junction between Al0.4375Ga0.5625As and In0.25Ga0.75As0.5625Sb0.4375 on InP(001)
functional: ML-HSE06 + spin-orbit coupling
remark: this method failed a lab check
barrier height for holes going from the first layer to the second layer: -0.51 eV

junction between CdS0.3125Se0.6875 and In0.8125Al0.1875As on GaAs(001)
functional: ML-HSE06 + spin-orbit coupling
remark: this method failed a lab check
barrier height for holes going from the first layer to the second layer: -0.93 eV

junction between Al0.4375Ga0.5625Sb and In0.6875Al0.3125Sb on Cd0.5625Mg0.4375Te(001)
functional: ML-HSE06 + spin-orbit coupling
remark: this method failed a lab check
barrier height for holes going from the first layer to the second layer: 0.09 eV

junction between GaAs0.0625Sb0.9375 and In0.9375Al0.0625P on In0.423Ga0.577As(110)
functional: ML-HSE06 + spin-orbit coupling
remark: this method failed a lab check
barrier height for holes going from the first layer to the second layer: 1.33 eV

Zn0.1875Cd0.8125Te/HgTe on CdTe(001)
functional: ML-HSE06 + spin-orbit coupling
remark: this method failed a lab check
barrier height for holes going from the first layer to the second layer: -0.40 eV

junction between GaSb and CdS0.375Te0.625 on GaSb(001)
functional: ML-HSE06 + spin-orbit coupling
remark: this method failed a lab check
barrier height for holes going from the first layer to the second layer: 0.87 eV

junction between InAs and In0.125Al0.0625Ga0.8125As0.6875Sb0.3125 on InAs(001)
functional: ML-HSE06 + spin-orbit coupling
remark: this method failed a lab check
barrier height for holes going from the first layer to the second layer: -0.39 eV

junction between InAs and In0.4375Ga0.5625As on InP(110)
functional: ML-HSE06 + spin-orbit coupling
remark: this method failed a lab check
barrier height for holes going from the first layer to the second layer: 0.18 eV

junction between In0.875Ga0.125As and In0.1875Al0.8125As0.5625Sb0.4375 on InAs0.0625P0.9375(001)
functional: ML-HSE06 + spin-orbit coupling
remark: this method failed a lab check
barrier height for holes going from the first layer to the second layer: 0.04 eV

junction between Zn0.5625Cd0.4375Se and Zn0.25Mg0.75Se on InP(110)
functional: ML-HSE06 + spin-orbit coupling
remark: this method failed a lab check
barrier height for holes going from the first layer to the second layer: 0.62 eV

junction between In0.5625Al0.4375As and In0.25Al0.4375Ga0.3125Sb on GaSb(001)
functional: ML-HSE06 + spin-orbit coupling
remark: this method failed a lab check
barrier height for holes going from the first layer to the second layer: -0.61 eV

junction between In0.1875Al0.8125As0.6875P0.3125 and Ge on Ge(001)
functional: ML-HSE06 + spin-orbit coupling
remark: this method failed a lab check
barrier height for holes going from the first layer to the second layer: -1.16 eV